orthorhombic KAg₂VO₄ (space group Ama2) was studied in ML-r2SCAN+rVV10, where its mh* (DOS) equals 2.5 m0.

monoclinic RbTlCoBr₄ (space group P2₁/m) was studied in ML-r2SCAN+U+rVV10, where its mh* (DOS) equals 5 m0.

Within ML-r2SCAN meta-GGA, cubic K₄Al₃Ge₃O₁₂I (space group P-43n) is found to have a mh* (DOS) of 28 m0.

Within ML-r2SCAN+U, cubic Sr₆MnO₈ (space group Fm-3m) is found to have a mh* (DOS) of 5 m0.

orthorhombic AgIn₁₁O₁₇ (space group Cmcm) was studied in ML-r2SCAN meta-GGA, where its mh* (DOS) equals 16 m0.

W4B4Se11S (space group P-3m1) was studied in ML-r2SCAN meta-GGA, where its mh* (DOS) equals 1.3 m0.

cubic Fr₂KLaCl₆ (space group Fm-3m) was studied in ML-r2SCAN+rVV10, where its mh* (DOS) equals 13 m0.

Within ML-r2SCAN+rVV10, orthorhombic La₂AsN (space group Pnma) is found to have a mh* (DOS) of 0.9 m0.

Within ML-r2SCAN meta-GGA, monoclinic KYSiSe₄ (space group P2₁) is found to have a mh* (DOS) of 2.2 m0.

Hf3ThO8 (space group I-42m) was studied in ML-r2SCAN meta-GGA, where its mh* (DOS) equals 6 m0.

HfGe7Se16 (space group P-4) was studied in ML-r2SCAN+rVV10, where its mh* (DOS) equals 3.1 m0.

Within ML-r2SCAN+rVV10, triclinic C₁₀H₉CuN₂O₈ (space group P-1) is found to have a mh* (DOS) of 11 m0.

Within ML-r2SCAN+rVV10, orthorhombic C₆H₆ON (space group Pnma) is found to have a mh* (DOS) of 8 m0.

Within ML-r2SCAN+rVV10, triclinic CuCl₄ (space group P1) is found to have a mh* (DOS) of 7 m0.

BaSr2Cl6 (space group C2/m) was studied in ML-r2SCAN+rVV10, where its mh* (DOS) equals 5 m0.

trigonal Sc₂SO₆ (space group P321) was studied in ML-r2SCAN meta-GGA, where its mh* (DOS) equals 10 m0.

Within ML-r2SCAN meta-GGA, monoclinic Nb₁₂MoO₃₃ (space group C2) is found to have a mh* (DOS) of 6 m0.

Within ML-r2SCAN meta-GGA, RbBaP3O9 (space group P212121) is found to have a mh* (DOS) of 16 m0.

triclinic CsHg₂CoBr₈ (space group P-1) was studied in ML-r2SCAN+rVV10, where its mh* (DOS) equals 4 m0.

Within ML-r2SCAN+rVV10, trigonal BaMgBiBr (space group P3m1) is found to have a mh* (DOS) of 2.0 m0.

monoclinic C₁₅H₁₈BrNO₄Te (space group P2₁) was studied in ML-r2SCAN+rVV10, where its mh* (DOS) equals 8 m0.

Within ML-r2SCAN meta-GGA, monoclinic Sr₆Cu(SO₂)₂O₃ (space group P2₁/c) is found to have a mh* (DOS) of 6 m0.

monoclinic V₇B₁₆WS₃₂ (space group C2) was studied in ML-r2SCAN meta-GGA, where its mh* (DOS) equals 3.7 m0.

Within ML-r2SCAN meta-GGA, Bi6MgO7(VO4)2 (space group C2) is found to have a mh* (DOS) of 7 m0.